Estimates for ideal, clean interfaces

{"compound": "Sn(110) on top of ZrTe5(010)", "method": "ML-predicted r²SCAN+rVV10", "ideal work of separation (W_sep) [J m⁻²]": 0.36}
{"compound": "HoTl(111) on top of Ir(100)", "method": "ML-predicted r²SCAN+rVV10", "ideal work of separation (W_sep) [J m⁻²]": 4.38}
{"compound": "HoTe(100) on top of RuAl(111)", "method": "ML-predicted r²SCAN+rVV10", "ideal work of separation (W_sep) [J m⁻²]": 2.71}
{"compound": "CrGeTe3(0001) on top of BeS(111)A", "method": "ML-predicted r²SCAN+rVV10", "ideal work of separation (W_sep) [J m⁻²]": 0.36}
{"compound": "MoSi2(110) covered by Ti(0001)", "method": "ML-predicted r²SCAN+rVV10", "remark": "this method has passed no lab check, and failed one on pairs that react", "separation work [J m⁻²]": 4.61}
{"compound": "Pm-3n V3Sb(100) on Pnma BaCl2(100)", "method": "ML-predicted r²SCAN+rVV10", "remark": "this method failed a lab check: work of separation", "ideal work of separation (W_sep) [J m⁻²]": 0.93}
{"compound": "K2PtS2(001) on top of SrF2(111)", "method": "ML-predicted r²SCAN+rVV10", "ideal work of separation (W_sep) [J m⁻²]": 0.25}
{"compound": "ZrGe(001) on top of Pd2B(010)", "method": "ML-predicted r²SCAN+rVV10", "ideal work of separation (W_sep) [J m⁻²]": 2.38}
{"compound": "Ti2C(111) on top of TaN(10-11) [P-6m2]", "method": "ML-predicted r²SCAN+rVV10", "ideal work of separation (W_sep) [J m⁻²]": 4.4}
{"compound": "Pm-3m LaSn3(111) on P63/mmc Tc(0001)", "method": "ML-predicted r²SCAN+rVV10", "ideal work of separation (W_sep) [J m⁻²]": 2.87}
{"compound": "TiAl(110) on top of Sr2NI(0001)", "method": "ML-predicted r²SCAN+rVV10", "remark": "this method failed a lab check: work of separation", "ideal work of separation (W_sep) [J m⁻²]": 0.34}
{"compound": "TiSi(001) covered by Co(0001)", "method": "ML-predicted r²SCAN+rVV10", "remark": "this method has passed no lab check, and failed one on pairs that react", "separation work [J m⁻²]": 3.5}
{"compound": "Al(110) on top of Ti3AlC2(0001)", "method": "ML-predicted r²SCAN+rVV10", "ideal work of separation (W_sep) [J m⁻²]": 3.47}
{"compound": "Cu3Al(100) on top of trigonal GeO2(10-11)", "method": "ML-predicted r²SCAN+rVV10", "remark": "this method failed a lab check: work of separation", "ideal work of separation (W_sep) [J m⁻²]": 1.92}
{"compound": "YCuS2(001) on top of AgAuF4(112)", "method": "ML-predicted r²SCAN+rVV10", "ideal work of separation (W_sep) [J m⁻²]": 0.72}
{"compound": "BaO(110) covered by CuAu(101)", "method": "ML-predicted r²SCAN+rVV10", "remark": "this method failed a lab check: a work of adhesion's change between two substrates", "separation work [J m⁻²]": 0.99}
{"compound": "P63/mmc Lu(0001) on Pm-3m ScRh3(100)", "method": "ML-predicted r²SCAN+rVV10", "ideal work of separation (W_sep) [J m⁻²]": 5.22}
{"compound": "P63/mmc Co(10-10) on Cmcm CaAg(001)", "method": "ML-predicted r²SCAN+rVV10", "ideal work of separation (W_sep) [J m⁻²]": 2.45}
{"compound": "hexagonal BN(0001) on top of RbTmO2(0001)", "method": "ML-predicted r²SCAN+rVV10", "ideal work of separation (W_sep) [J m⁻²]": 0.21}
{"compound": "Tl2O(0001) on top of B6As(01-12)", "method": "ML-predicted r²SCAN+rVV10", "ideal work of separation (W_sep) [J m⁻²]": 0.78}
{"compound": "Al(110) on top of Tc(10-11)", "method": "ML-predicted r²SCAN+rVV10", "ideal work of separation (W_sep) [J m⁻²]": 4.26}
{"compound": "NbAs(103) on top of Sr4P2O(110)", "method": "ML-predicted r²SCAN+rVV10", "remark": "this method failed a lab check: work of separation", "ideal work of separation (W_sep) [J m⁻²]": 0.78}
{"compound": "YPd3(100) on top of Ti5Te4(100)", "method": "ML-predicted r²SCAN+rVV10", "ideal work of separation (W_sep) [J m⁻²]": 1.63}
{"compound": "Im-3m K(110) on I4/mmm In(110)", "method": "ML-predicted r²SCAN+rVV10", "ideal work of separation (W_sep) [J m⁻²]": 0.78}
{"compound": "β-gallia-type Ga2O3(100) covered by CuPd(110)", "method": "ML-predicted r²SCAN+rVV10", "remark": "this method failed a lab check: a work of adhesion's change between two substrates", "separation work [J m⁻²]": 0.97}
{"compound": "VTc(100) on top of Ag(111)", "method": "ML-predicted r²SCAN+rVV10", "ideal work of separation (W_sep) [J m⁻²]": 2.89}
{"compound": "Ba2CaWO6(001) on top of AlInP2(001) [zincblende (100)]", "method": "ML-predicted r²SCAN+rVV10", "ideal work of separation (W_sep) [J m⁻²]": 1.35}
{"compound": "V2MoO8(010) on top of Rb2S(110)", "method": "ML-predicted r²SCAN+rVV10", "ideal work of separation (W_sep) [J m⁻²]": 0.77}
{"compound": "ZrH2(101) on top of Gd2BiO2(001)", "method": "ML-predicted r²SCAN+rVV10", "ideal work of separation (W_sep) [J m⁻²]": 1.76}
{"compound": "Ti2InN(10-10) on top of TiSe2(0001)", "method": "ML-predicted r²SCAN+rVV10", "ideal work of separation (W_sep) [J m⁻²]": 1.11}
{"compound": "NbSe3(10-1) on top of cubic ZrO2(110)", "method": "ML-predicted r²SCAN+rVV10", "remark": "this method failed a lab check: work of separation", "ideal work of separation (W_sep) [J m⁻²]": 0.43}
{"compound": "hexagonal Co(10-11) on top of NaI(110)", "method": "ML-predicted r²SCAN+rVV10", "remark": "this method failed a lab check: work of separation", "ideal work of separation (W_sep) [J m⁻²]": 0.76}